Surrogate-model predictions

zinc-blende ZnSe (space group F-43m), interstitial Cu next to interstitial N
functional: estimated HSE06
binding energy for Cu_i(+1) + N_i(+1) → Cu_i–N_i(+2): 0.03 eV